Machine-learning estimates, not calculations

When a tetragonal KAlF4(102)/monoclinic HfZrO4(102) [ferroelectric hafnia (210)] stack is calculated with ML-predicted r2SCAN+rVV10, the ideal work of separation (W_sep) is 0.81 J/m^2.